Surrogate-model predictions for real and hypothetical materials (not first-principles results):

With ML-r²SCAN, we obtain for GeFe2Ga8 (space group Pbam) an elastic modulus c11 of 165 GPa.
With ML-r²SCAN, we obtain for Ba4TiO6 (space group R-3c) an elastic modulus c11 of 138 GPa.
With ML-r²SCAN, we obtain for Np5ZnAl4 (space group P21/c) an elastic modulus c11 of 112 GPa.
Calculations on MnGa2TeS3 (space group P1, #1) with ML-r²SCAN yield an elastic modulus c11 of 64 GPa.